Surrogate-model predictions

formula & theory & remark & work of separation W_sep [J/m²] \\
\hline
orthorhombic CoGe2(111)/fcc Pt(110) interface & estimated r2SCAN+rVV10 & - & 3.81 \\
orthorhombic PdS2(001)/orthorhombic perovskite NaMgF3(010) interface & estimated r2SCAN+rVV10 & - & 0.46 \\
Zn(0001) in contact with GaPO4(01−12) & estimated r2SCAN+rVV10 & this method failed a lab check: a work of adhesion's change between two substrates & 0.46 \\
orthorhombic Pd3Te2(010)/zinc-blende AlSb(100) interface & estimated r2SCAN+rVV10 & this method failed a lab check: work of separation & 1.7 \\
cubic V3Si(111)/cubic RuSi(100) interface & estimated r2SCAN+rVV10 & this method failed a lab check: work of separation & 4.32 \\
cubic CsPbCl3(100)/rock-salt NiO(100) interface & estimated r2SCAN+rVV10 & - & 0.61 \\
Fm-3m Ca(111) on Fd-3m LuIr2(111) & estimated r2SCAN+rVV10 & - & 2.95 \\
Pa-3 PdSb2(100) on Pbam Ca2SnO4(101) & estimated r2SCAN+rVV10 & this method failed a lab check: work of separation & 0.8 \\
rhombohedral PdCoO2(0001)/orthorhombic Co2Si(001) interface & estimated r2SCAN+rVV10 & - & 4.93 \\
CuAu(101) in contact with NiSi2(111) & estimated r2SCAN+rVV10 & this method has passed no lab check, and failed one on pairs that react & 2.58 \\
Zn(0001) on HfN(110) (rock salt structure) & estimated r2SCAN+rVV10 & this method has passed no lab check, and failed one on pairs that react & 2.35 \\
orthorhombic NiSi(011)/hexagonal Pd2Ge(10-10) interface & estimated r2SCAN+rVV10 & - & 2.9 \\
fcc Ni(111)/cubic GeTe(100) interface & estimated r2SCAN+rVV10 & this method failed a lab check: work of separation & 2.41 \\
MAX-phase Zr2InN(10-10)/trigonal SiTe2(0001) interface & estimated r2SCAN+rVV10 & - & 1.53 \\
tetragonal ZrO2(101)/trigonal Ge2As2Te5(0001) interface & estimated r2SCAN+rVV10 & - & 0.33 \\
tetragonal TiAl3(001)/tetragonal CaMoO4(001) interface & estimated r2SCAN+rVV10 & this method failed a lab check: work of separation & 1.67 \\
A15 Nb3Au(111)/hexagonal Li3P(10-10) interface & estimated r2SCAN+rVV10 & this method failed a lab check: work of separation & 2.08 \\
Al(111) in contact with Sr-terminated SrSnO3(010) & estimated r2SCAN+rVV10 & this method failed a lab check: a work of adhesion's change between two substrates & 1.28 \\
hexagonal TaSi2(0001)/monoclinic Pt3Si(110) interface & estimated r2SCAN+rVV10 & - & 3.97 \\
tetragonal TiAl3(101)/trirutile Bi2MgO6(100) interface & estimated r2SCAN+rVV10 & this method failed a lab check: work of separation & 5.59 \\
hexagonal Cd(0001)/cubic SrMg(100) interface & estimated r2SCAN+rVV10 & - & 1.29 \\
Au(001) in contact with polar orthorhombic hafnia-structured HfO2(110) & estimated r2SCAN+rVV10 & this method failed a lab check: a work of adhesion's change between two substrates & 1.12 \\
bcc Na(110)/cubic BaMoO3(111) interface & estimated r2SCAN+rVV10 & - & 1.02 \\
P-62m CaP(10-10) on P42/mnm NiF2(100) & estimated r2SCAN+rVV10 & - & 1.53 \\